Rough figures, taken from calculations and perturbed at random.

For the CBM of InSe relative to MoSi2N4 for monolayer indium monoselenide stacked on monolayer MoSi2N4, the approximate r2SCAN+rVV10 with HSE06 band edges value is -0.70 eV.
The value we adopt for the approximate r²SCAN (0/-) charge transition level above the VBM of Si on Ga's site next to a vacancy of In in CuAu-I ordered InGaAs2 (P-4m2, an ordered alloy) (remark: Si_Ga–v_In(-1) can rearrange into a lower defect; Si_Ga–v_In can rearrange into a lower defect) is -0.57 eV.
For reference, the approximate r²SCAN energy barrier for migration within the (0 0 1) plane for Li migration by the interstitial mechanism in MoS2 (P63/mmc, bulk 2H, charge +1) is about 0.3 eV.
Evaluating the CBM of Pb2ZrTiO6 relative to ZnAl2O4 for a PZT 50/50 (110) [perovskite (100)]/zinc aluminate (100) heterostructure with approximate r2SCAN+rVV10 with HSE06 band edges gives about -1.49 eV.
Approximate HSE energy barrier for migration within the (0 0 1) plane for Si migration by the interstitial mechanism in BN (P63/mmc, hexagonal, charge +2): 0.8 eV.
Estimated binding energy Eb (isolated defects minus complex) for (V_{O}-H_{i})^{+} formed from V_{O}^{0} + H_{i}^{+} for the H–vacancy complex (H_{i}–V_{O}) in α-quartz silica (P3221, trigonal) (approximate PBE0): about 0.88 eV.
Within approximate HSE, the binding energy Eb (isolated defects minus complex) for neutral pair from neutral constituents for the Li–Ge complex (Li_{i}–Ge_{Si}) in diamond cubic silicon (Fd-3m, cubic) comes to about 0.5 eV.
The CBM of InP relative to In0.5Al0.3125Ga0.1875As that approximate HSE06 with spin–orbit coupling assigns to the In0.5Al0.3125Ga0.1875As–indium phosphide heterointerface, (001) orientation, at the in-plane lattice constant of InP is 0.09 eV.
Evaluating the activation energy for diffusion for Mn migration by the vacancy mechanism in Nb (Im-3m, bcc, on Nb's site, paired with a vacancy of Nb) with approximate r²SCAN gives 3.0 eV.
Approximate HSE predicts the metastable (2+/+) charge transition level below the CBM for the vacancy–Ti complex (V_{O}–Ti_{In}) in cubic indium(III) oxide to be 0.1 eV.
Modelling the vacancy–Zn complex (V_{Ga}–Zn_{Ga}) in α-gallium nitride (remark: Zn_Ga–v_Ga can rearrange into a lower defect) with approximate HSE, one finds that the (2-/3-) charge transition level above the VBM is 2.41 eV.
Estimated relative energy of the most stable configuration found at 5.45 Å separation (q = +2, closest pair set to zero) for the Sn–S complex (Sn_{Si}–S_{Si}) in silicon-I (approximate r²SCAN): 0.6 eV.
The table lists the approximate r2SCAN+rVV10 with HSE06 band edges CBM of IrAs3 relative to Si for an iridium triarsenide (100)/silicon(100) heterostructure as 0.47 eV.
Next is a Σ3(112) molybdenum grain boundary with sulfur segregated to interstitial site 1, where approximate r2SCAN (Ansatz, relaxing) puts the E_seg per defect at about -1.37 eV.
With exchange and correlation described by approximate r²SCAN, the three-dimensional diffusion barrier (upper limit) for vacancy-mediated Ca diffusion on the Be sublattice in wurtzite beryllium oxide (q=-2) is about 2.45 eV.
